Machine-learned estimates follow: all values approximate what the named method would give, and none is a calculation or measurement. Some random noise has been added.

For TiAl(101) bonded to Ti-terminated Mn5Si3-structured Ti5Si3(10-11) with F at a coverage of 0.72 ML in between (remark: not checked against measurements), the ML-estimated r²SCAN interfacial work of separation is 1.0 J/m^2.
In ML-estimated r2SCAN+rVV10, the relaxed separation energy per unit area associated with In(101) on sinoite-structured Si2N2O(010) with 4.7e14 atoms/cm² of Al trapped beneath the film (remark: this method failed its lab check) is 1.1 J/m^2.
For the work of adhesion (energy per area to part the interface into relaxed surfaces, leaving the impurity where the energy is lower) for Ti(0001)/fluorite-structured CaF2(111) with B at a coverage of 1/2 ML between film and substrate (remark: this method failed a lab check: a work of adhesion's change between two substrates), the ML-estimated r2SCAN+rVV10 value is about 1.2 J/m^2.
Density functional theory with ML-estimated r²SCAN puts the interfacial work of separation for Au(111) on MnP-structured PdSi(111) with Cl at 4.5 atoms per nm² between them (remark: not checked against measurements) at about 0.3 J/m^2.
ML-estimated r2SCAN+rVV10 impurity-modified work of separation for Pb(001) bonded to caesium chloride-structured RuSi(110) with 9.8 H atoms per square nanometre in between (remark: this method has passed no lab check, and failed one on pairs that react): about 0.83 J/m^2.
According to ML-estimated r²SCAN, the interfacial work of separation for Pd(111) in contact with monoclinic tungsten trioxide-structured WO3(010) across an interface containing 0.59 ML of Cl (remark: not checked against measurements) equals about 0.1 J/m^2.
This section concerns TiN(001) on anti-CdI2-structured Ta2C(01-11) with P at a dose of 4.8e14 cm^-2 trapped beneath the film (remark: not checked against measurements), whose interfacial work of separation in ML-estimated r²SCAN is about 0.6 J/m^2.
With the ML-estimated r2SCAN+rVV10 functional, the impurity-modified work of separation for the Nb(110)/fluorite-structured BaF2(110) interface with 1.0e15 atoms/cm² of Al (remark: this method failed a lab check: a work of adhesion's change between two substrates) works out to 0.7 J/m^2.
The relaxed adhesion energy (work per area to split the interface, minimized over which surface keeps the impurity) that ML-estimated r2SCAN+rVV10 assigns to B-terminated aluminium diboride-structured TiB2(0001) coated with Ir(111), with 9.0 atoms of N per square nanometre at the boundary (remark: this method has passed no lab check, and failed one on pairs that react) is 1.7 J/m^2.
The short answer is that the ML-estimated r2SCAN+rVV10 relaxed work of adhesion for a film of Mo(110) on Sr-terminated orthorhombic perovskite-structured SrHfO3(101) with 1.2e15 atoms/cm² of B at the interface (remark: this method failed a lab check: a work of adhesion's change between two substrates) is about 2.1 J/m^2.
With the ML-estimated r²SCAN functional, the work of separation (relaxed, with the impurity staying on whichever surface gives the lower energy) for Ir(001) bonded to zircon-structured YVO4(100) with 0.58 ML of B in between (remark: not checked against measurements) works out to 0.4 J/m^2.
Next is the interface between NiAl(110) and rock salt-structured ZrC(001) containing B at a dose of 1.2e15 cm^-2 (remark: this method has passed no lab check, and failed one on pairs that react), where ML-estimated r2SCAN+rVV10 puts the relaxed work of adhesion at about 2.8 J/m^2.
Q: What is the ML-estimated r2SCAN+rVV10 interfacial work of separation (both surfaces relaxed, impurity retained by the one that binds it more strongly) for Os(0001) on TaN(10-11) (ε-TaN type) with 1.8e14 P atoms per square centimetre between them (remark: this method has passed no lab check, and failed one on pairs that react)? A: 2.9 J/m^2.
In this work, the impurity-modified work of separation for the Ag(001)/V-terminated cubic perovskite-structured SrVO3(001) stack with Cr at a coverage of 0.56 ML between the layers (remark: this method has passed no lab check, and failed one on pairs that react) at the ML-estimated r2SCAN+rVV10 level is about 1.8 J/m^2.
For Ta(110) in contact with ZrO2-terminated cubic perovskite-structured BaZrO3(001) across an interface containing N at a dose of 2.8e14 cm^-2 (remark: not checked against measurements), ML-estimated r²SCAN gives the film-substrate work of separation (including relaxation, with the impurity remaining on the surface where it is more stable) as about 1.3 J/m^2.
The table lists the ML-estimated r²SCAN work of adhesion (energy per area to part the interface into relaxed surfaces, leaving the impurity where the energy is lower) for FeB-structured TiSi(001) covered first with 13.6 Mn atoms per square nanometre and then with In(101) (remark: not checked against measurements) as 2.8 J/m^2.
